* (20-21)-oriented InAuS2 surface (space group P63/mmc, hexagonal), from the bulk band edges: ML-DFT (r2SCAN) ionization energy 6.09 eV
* (131)-oriented YPSe3 surface (space group C2/m, monoclinic), from the bulk band edges: ML-r2SCAN+rVV10 ionization energy 5.63 eV
* (010)-oriented Mn3Mg4O10 surface (space group Cmce, orthorhombic), from the bulk band edges: ML-hybrid DFT (HSE06) ionization energy 7.56 eV
* La9Ge2B6SN17 (space group C2/c), (110) surface, from the bulk band edges: ML-DFT (r2SCAN) ionization energy 4.22 eV
* (110)-oriented SrGe2O5 surface (space group C2/c, monoclinic), from the bulk band edges: ML-DFT (r2SCAN) ionization energy 7.62 eV
* (001)-oriented yttrium fluorosulfide surface (space group P4/nmm, tetragonal), from the bulk band edges: ML-DFT (r2SCAN) ionization energy 6.88 eV
* (001)-oriented Ba5Se4Te surface (space group Immm, orthorhombic), from the bulk band edges: ML-hybrid DFT (HSE06) ionization energy 4.75 eV
* (010)-oriented VHfO4 surface (space group C2/m, monoclinic), from the bulk band edges: ML-hybrid DFT (HSE06) ionization energy 6.76 eV
* (010)-oriented NpCaLiO5 surface (space group C2/c, monoclinic), from the bulk band edges: ML-hybrid DFT (HSE06) ionization energy 6.98 eV
* (110)-oriented AgRbS surface (space group P4/nmm, tetragonal), from the bulk band edges: ML-hybrid DFT (HSE06) ionization energy 4.07 eV
* (310)-oriented VPbO3 surface (space group I4/m, tetragonal), from the bulk band edges: ML-r2SCAN+U ionization energy 5.32 eV
* (01-12)-oriented CdGeS2 surface (space group R-3m, rhombohedral), from the bulk band edges: ML-hybrid DFT (HSE06) ionization energy 5.28 eV
* (10-11)-oriented Tl2BaS2 surface (space group P-3m1, trigonal), from the bulk band edges: ML-hybrid DFT (HSE06) ionization energy 4.12 eV
* (001)-oriented AlInSr2O5 surface (space group P21/c, monoclinic), from the bulk band edges: ML-DFT (r2SCAN) ionization energy 5.76 eV
* (010)-oriented Mo5Cu4O17 surface (space group P-1, triclinic), from the bulk band edges: ML-hybrid DFT (HSE06) ionization energy 6.67 eV
* Ba3Se2S (space group C2/c), (010) surface, from the bulk band edges: ML-r2SCAN+rVV10 ionization energy 4.55 eV
* (111)-oriented CaSr2TeO6 surface (space group Fm-3m, cubic), from the bulk band edges: ML-hybrid DFT (HSE06) ionization energy 4.26 eV
* YAgSe2 (space group C2/m), (001) surface, from the bulk band edges: ML-DFT (r2SCAN) ionization energy 5.17 eV
* (001)-oriented SnBe2O4 surface (space group P4322, tetragonal), from the bulk band edges: ML-DFT (r2SCAN) ionization energy 7.10 eV
* (3-1-21)-oriented CoZn2F6 surface (space group R3, rhombohedral), from the bulk band edges: ML-r2SCAN+U ionization energy 7.69 eV
* (110)-oriented magnesium germanium nitride surface (space group I-42d, tetragonal), from the bulk band edges: ML-hybrid DFT (HSE06) ionization energy 6.35 eV
* (0001)-oriented Zn2CaSb2 surface (space group P-3m1, trigonal), from the bulk band edges: ML-r2SCAN+rVV10 ionization energy 4.40 eV
* CaZrO3 (space group I4/mcm), (100) surface, from the bulk band edges: ML-hybrid DFT (HSE06) ionization energy 7.03 eV
* (11-20)-oriented Te2Se surface (space group P63mc, hexagonal), from the bulk band edges: ML-hybrid DFT (HSE06) ionization energy 5.37 eV
* (010)-oriented Sn7InAl2Mg7F37 surface (space group P-1, triclinic), from the bulk band edges: ML-hybrid DFT (HSE06) ionization energy 6.98 eV
* (110)-oriented Zn8TeSe2S5 surface (space group P-4, tetragonal), from the bulk band edges: ML-r2SCAN+rVV10 ionization energy 5.96 eV
* (011)-oriented ZnN4 surface (space group P21/c, monoclinic), from the bulk band edges: ML-DFT (r2SCAN) ionization energy 6.23 eV
* (010)-oriented PtLa4O8 surface (space group Cmmm, orthorhombic), from the bulk band edges: ML-hybrid DFT (HSE06) ionization energy 5.19 eV
* (100)-oriented NH4Rb5Zn4Sn5S17 surface (space group I-4m2, tetragonal), from the bulk band edges: ML-r2SCAN+rVV10 ionization energy 5.25 eV
* (001)-oriented scandium molybdate surface (space group P-421m, tetragonal), from the bulk band edges: ML-hybrid DFT (HSE06) ionization energy 10.02 eV
* (101)-oriented Zn3MgO4 surface (space group Cmcm, orthorhombic), from the bulk band edges: ML-hybrid DFT (HSE06) ionization energy 6.72 eV
* (131)-oriented PaCs2Se3 surface (space group C2/m, monoclinic), from the bulk band edges: ML-r2SCAN+rVV10 ionization energy 3.07 eV